* magnesium zirconate [R3c, #161], for T = 300 K: ML-DFT-r2SCAN isotopically pure lattice thermal conductivity 10.9 W/(m K)
* SiSbSe [P213]: ML-DFT-r2SCAN mean lattice thermal conductivity with one isotope of each element at 300 K by the Boltzmann equation in r2SCAN 2.12 W/(m K)
* Rb4Ag2As2AtAu [Cmmm, #65]: ML-r2SCAN+rVV10 mean lattice thermal conductivity with one isotope of each element at 300 K by the Boltzmann equation in r2SCAN 0.62 W/(m K)
* Ca5Ga6O14 [Cm, #8]: ML-DFT-r2SCAN mean lattice thermal conductivity with one isotope of each element at 300 K by the Boltzmann equation in r2SCAN 1.91 W/(m K)
* Ca4HfSnN6 [P-1]: ML-DFT-r2SCAN mean lattice thermal conductivity with one isotope of each element at 300 K by the Boltzmann equation in r2SCAN 5.3 W/(m K)
* La2ZnPtO6 [P2_1/c, #14], for T = 300 K: ML-DFT-r2SCAN isotopically pure lattice thermal conductivity 4.0 W/(m K)
* CdHgTe2 [R3m, #160], for T = 300 K: ML-r2SCAN+rVV10 isotopically pure lattice thermal conductivity 0.99 W/(m K)
* BaAl4Sb2O12 [I4/m], at 300 K: ML-DFT-r2SCAN isotopically pure lattice thermal conductivity 8.5 W/(m K)